Machine-learning estimates, not calculations

ML-estimated HSE06 run on wurtzite GaN (space group P63mc), nearest-neighbor pair of interstitial N and a F_i interstitial (remark: shallow levels aren't counted) finished: energy of the +2/+1 transition above the valence band top = 0.94 eV